- I4/m Ta4N5(001) on P4/nmm SrTiN2(001): ML-r2SCAN+rVV10 with HSE06 band edges (remark: this method failed a lab check) electron barrier -0.08 eV
- Cmcm HfGe2(010) on Fm-3m BaTe(100): ML-r2SCAN+rVV10 with HSE06 band edges (remark: this method failed a lab check) electron barrier 0.38 eV